Estimated by a model fitted to DFT

Within surrogate r²SCAN+rVV10, I4/m Nb5Se4(110) on P21/c XeF3(10-1) (remark: this method failed a lab check: work of separation) is found to have an ideal work of separation (W_sep) of 2.99 J/m^2.
Within surrogate r²SCAN+rVV10, Pm-3n Nb3Au(100) on C222_1 Y3TaO7(100) (remark: this method failed a lab check: work of separation) is found to have an ideal work of separation (W_sep) of 1.97 J/m^2.
I4/m Ti5Te4(100) on Cmcm BaPd(111) was studied in surrogate r²SCAN+rVV10, where its ideal work of separation (W_sep) equals 0.84 J/m^2.
P6_3/mcm Zr5Al3C(0001) on P6/mmm LaCu2(10-11) was studied in surrogate r²SCAN+rVV10, where its ideal work of separation (W_sep) equals 2.86 J/m^2.